compound & space group & system & functional & remark & E(−1/0) - E$_{VBM}$ [eV] \\
\hline
barium bismuth indium selenide (Ba$_2$BiInSe$_5$) & Cmc2$_1$ & Sn replacing In (Sn$_{In}$) & ML-DD-RSH-CAM & further charges may be stable & 1.68 \\
MgGeAs2 & I-42d & C on As's site & ML-hybrid DFT (HSE06) & further charges may be stable & 0.03 \\
Ga4SnO7 & Pmn21 & Sb on Sn's site & ML-DD-RSH-CAM & further charges may be stable & 4.21 \\
wurtz-stannite Cu$_2$CdSiS$_4$ & - & N replacing S (N$_{S}$) & ML-r²SCAN with HSE06 band edges & further charges may be stable & 0.71 \\
erbium hafnium sulfide (Er$_2$HfS$_5$) & Pnma & Nb replacing Hf (Nb$_{Hf}$) & ML-hybrid DFT (HSE06) & further charges may be stable; 4f levels left out & 1.78 \\
calcium aluminum nitride (Ca$_3$AlN$_3$) & P6$_3$/m & Li replacing Ca (Li$_{Ca}$) & ML-hybrid DFT (HSE06) & further charges may be stable & 0.54 \\
Li$_2$In$_3$Si$_2$Sb & Imm2 & Sb vacancy (V$_{Sb}$) & ML-DD-RSH-CAM & further charges may be stable & 0.36 \\
bismuth scandium oxide (BiScO$_4$) & P$\bar{1}$ & antisite Sc on the Bi sublattice (Sc$_{Bi}$) & ML-r²SCAN with HSE06 band edges & further charges may be stable & 1.13 \\
Sr7Hf(BO3)6 & R-3 & Li on Sr's site & ML-hybrid DFT (HSE06) & further charges may be stable & 0.92 \\
Y3ScO6 & Ia-3 & Cr on Y's site & ML-r²SCAN with HSE06 band edges & further charges may be stable & 4.29 \\
monoclinic Tl₃Ca₂UTe₆ & C2/m & Tl-on-U antisite & ML-r²SCAN+rVV10 with HSE06 band edges & further charges may be stable & 0.13 \\
PdGeS3 & C2/m & N on S's site & ML-r²SCAN+rVV10 with HSE06 band edges & further charges may be stable & 1.09 \\
potassium sodium thallium fluoride (K$_2$NaTlF$_6$) & Fm$\bar{3}$m & antisite Tl on the F sublattice (Tl$_{F}$) & ML-r²SCAN with HSE06 band edges & further charges may be stable & 4.93 \\
CaSnF6 & R-3 & B on Sn's site & ML-r²SCAN with HSE06 band edges & further charges may be stable & 3.84 \\
Cu$_2$GaPN$_4$ & I$\bar{4}$ & N vacancy (V$_{N}$) & ML-hybrid DFT (HSE06) & further charges may be stable & 1.77 \\
AgBeAsO$_4$ & I$\bar{4}$ & N replacing O (N$_{O}$) & ML-DD-RSH-CAM & further charges may be stable & 3.63 \\